ML-r²SCAN with HSE06 band edges gives Ba on Te's site in BaLaCuTe3 (space group P21/m) (in the growth that favours it most) (remark: further charges may be stable) a formation energy with Fermi level in mid gap of 3.76 eV.

an ML model of the study of a defect (r²SCAN+rVV10, against HSE06's band edges) predicts that interstitial Cu in monoclinic Sn₂BaS₃ (space group P2₁/m) (remark: further charges may be stable) has a defect's formation energy in mid-gap, under the growth that favours it of 0.84 eV.